| Compound | Theory | Remark | Tensile modulus [GPa] |
|---|---|---|---|
| amorphous Ta₀.₅₆Zr₀.₃W₀.₀₇Te₀.₀₇O₂.₃₅ | ML-r2SCAN+rVV10 | a learned potential made the glass | 91 |
| amorphous Ba₀.₅₂Hf₀.₄₈O₁.₄₈ | ML-r2SCAN+rVV10 | a learned potential made the glass | 63 |
| amorphous Al₂₅Ge₃S₇₂ | ML-r2SCAN+rVV10 | a learned potential made the glass | 25.3 |
| amorphous W65Lu35 oxide | ML-r2SCAN+rVV10 | a learned potential made the glass | 48.6 |
| amorphous B₄₄Co₁₁Mo₄₅ | ML-r2SCAN | a learned potential made the glass; the modulus is about 15% above a fully relaxed glass's | 268 |
| amorphous N₁₄W₈₆ (density 2.130 g/cm³) | ML-r2SCAN+rVV10 | a learned potential made the glass | 245 |
| amorphous Sb₅Se₅₄Te₄₁ | ML-r2SCAN+rVV10 | a learned potential made the glass | 16.6 |
| amorphous Y₀.₆₇P₀.₁₉Al₀.₁₄O₁.₆₉ | ML-r2SCAN+rVV10 | a learned potential made the glass | 103 |
| amorphous Al₀.₆₄W₀.₂₂Si₀.₁₄O₁.₉ | ML-r2SCAN+rVV10 | a learned potential made the glass | 90 |
| amorphous Ge23As13Se64 | ML-r2SCAN+rVV10 | a learned potential made the glass | 14.8 |
| amorphous In73Ga22Si5 oxide | ML-r2SCAN+rVV10 | a learned potential made the glass | 107 |
| amorphous Fe69B23Zr8 | ML-r2SCAN | a learned potential made the glass; the modulus is about 15% above a fully relaxed glass's | 168 |